Estimated by a model fitted to DFT

Within ML-HSE06, Fe on Hf's site next to Mg on Hf's site in HfZrO4 (Pc) (an ordered alloy) (remark: shallow levels aren't counted) is found to have a +2/+1 thermodynamic level (from VBM) of 0.5 eV.
Ru replacing a C atom next to a Ni atom at an interstitial site in diamond (C) was studied in surrogate HSE06 (remark: shallow levels aren't counted), where its transition level above valence band (+2/+1) equals 1.16 eV.
Within ML-estimated HSE06, Si at a site normally held by O in the first coordination shell of a vacancy on the Si sublattice in alpha-quartz SiO2 is found to have a Fermi-level-dependent binding energy at the conduction band's bottom of -0.74 eV.
Hf on B's site next to Mg on B's site in h-BN (P63/mmc) was studied in surrogate HSE06, where its equilibrium binding energy at the conduction band's bottom equals 0.38 eV.
Mobile interstitial Pt, q = +2 in zircon, ZrSiO4 was studied in estimated r2SCAN, where its migration barrier equals 1.07 eV.
The C_P-Y_In complex in zinc-blende InP was studied in ML-predicted HSE06, where its reaction energy gain for C_P(-1) + Y_In(0) → C_P–Y_In(-1) equals 0.08 eV.
Within ML-HSE06, the 1NN complex of La occupying one Hf site with Y at a site normally held by Hf in hafnon (HfSiO4) is found to have a binding energy (attraction positive) for La_Hf(+1) + Y_Hf(-1) → La_Hf–Y_Hf(0) of 0.29 eV.
A complex of Mg on the W sublattice and a single Ta atom replacing W at nearest-neighbour separation in 2H-WS2 (P63/mmc) was studied in ML-HSE06 (remark: shallow levels aren't counted), where its (-3/-4) level measured from the valence band maximum equals 1.4 eV.
Sr on the In site beside a Si atom occupying an In site in bixbyite In2O3 (Ia-3) was studied in ML-predicted HSE06, where its charge-neutral pair binding energy equals 2.79 eV.
The Zn_W substitutional defect next to substitutional Re on the W site in 2H-WSe2 (P63/mmc) was studied in estimated HSE06, where its pair binding energy (Re_W(0) + Zn_W(-3) → Re_W–Zn_W(-3)) equals 1.09 eV.
Within surrogate HSE06, Be occupying one Ga site directly beside Y at a site normally held by Ga in wurtzite GaN is found to have a neutral binding energy of 0.36 eV.
Ba substituting for Ga paired with S replacing an O atom in beta-Ga2O3 was studied in estimated HSE06, where its binding energy in the neutral charge state equals 0.67 eV.
Within ML-predicted HSE06, Cu on interstitial sites, q = 0 in Y3Al5O12 (Ia-3d) (garnet) is found to have an energy barrier for diffusion (excluding formation) of 0.34 eV.
Within surrogate HSE06, Co interstitial carrying total charge 0 in rhombohedral LaAlO3 is found to have a long-range migration barrier of 1.31 eV.
Within ML-HSE06, Bi substituting for Si paired with a Co_i interstitial in silicon is found to have a E_B (neutral) of 0.24 eV.
Within ML-predicted HSE06, the Cr interstitial with Al occupying one Si site as its nearest neighbour in 3C-SiC (remark: shallow levels aren't counted) is found to have a +2/+1 charge-state transition energy above the VBM of 0.78 eV.
Within surrogate HSE06, La on Ga's site next to interstitial Na in zinc-blende GaAs is found to have a binding energy (positive if they attract) (Fermi level at the conduction band's bottom) of 0.15 eV.
Within ML-DFT-HSE06, Sc on Al's site next to interstitial vanadium (V, which isn't a vacancy) in wurtzite AlN (P63mc) (remark: shallow levels aren't counted) is found to have a transition level above valence band (+3/+2) of 1.42 eV.
A complex of Fe at a Ti site and Y at a Sr site in tetragonal SrTiO3 was studied in ML-predicted HSE06, where its binding energy for E_F pinned at the conduction band's bottom equals 0.03 eV.
Cd interstitial in the 0 charge state in HfO2 (Pca21) (polar orthorhombic) was studied in surrogate r2SCAN, where its rate-limiting migration barrier equals 1.43 eV.
Within surrogate HSE06, the B_Zr-C_O pair in baddeleyite (ZrO2) (remark: shallow levels aren't counted) is found to have a ε(+3/+1) above the valence band maximum of 3.18 eV.
Within ML-HSE06, a complex of P substituting for O and Nb at a site normally held by Al at nearest-neighbour separation in α-Al2O3 is found to have a binding energy (positive if they attract) (Fermi level at the valence band's top) of -2.59 eV.
Within estimated HSE06, the Cr_i defect and the Te-on-Ge substitution side by side in diamond-cubic Ge (Fd-3m) (remark: shallow levels aren't counted) is found to have a transition level for +2/+1 relative to the VBM of 0.61 eV.
Within estimated HSE06, Be_Y with a neighbouring V_Y with charge -4 in YOF (rhombohedral) is found to have a migration barrier of 2.3 eV.
Within ML-r2SCAN, Se(Ni) diffusing via V(Ni) in Ni (Fm-3m) (fcc) is found to have an energy barrier for diffusion (excluding formation) of 1.24 eV.
A Ca_Mo substitution paired with a Mn_i interstitial in 2H-MoS2 was studied in ML-HSE06 (remark: shallow levels aren't counted), where its +1/0 ionization level above the VBM equals 0.14 eV.
Within ML-HSE06, a nearest-neighbor pair of a Cu_i interstitial and C at an O site in hexagonal La2O3 (P-3m1) is found to have a binding energy for C_O(-2) + Cu_i(+1) → C_O–Cu_i(-1) of 1.36 eV.
The first-neighbour pair formed by P occupying one O site and Be at a site normally held by Sc in cubic Sc2O3 was studied in ML-predicted HSE06 (remark: shallow levels aren't counted), where its transition level above valence band (0/-2) equals 3.28 eV.
Se_int in the -2 charge state in YF3 (orthorhombic) was studied in estimated r2SCAN, where its energy barrier for diffusion (excluding formation) equals 1.12 eV.
One Y atom in place of a host Sn atom adjacent to the P-on-Sn substitution in rutile SnO2 was studied in ML-estimated HSE06 (remark: shallow levels aren't counted), where its ε(+1/0) − E_V equals 0.67 eV.
As replacing an O atom next to substitutional Ga on the Zn sublattice in wurtzite ZnO (P63mc) was studied in ML-estimated HSE06, where its reaction energy gain for As_O(-1) + Ga_Zn(+1) → As_O–Ga_Zn(0) equals 0.9 eV.
Within ML-predicted HSE06, substitutional S on the O sublattice beside B on the Zn site in InGaZnO4 (P2/m) (an ordered alloy) is found to have a binding energy (Fermi level at mid-gap) of 0.52 eV.